Task: estimate the ML-r2SCAN meta-GGA result for the La3N11Si2Ti4(111) surface (P4bm, No. 100).
Answer: surface energy γ 1.59 J m⁻²

Task: estimate the ML-r2SCAN+D4 result for the As2Ge2Se5(01-14) surface (P-3m1, No. 164).
Answer: surface energy γ 0.26 J m⁻²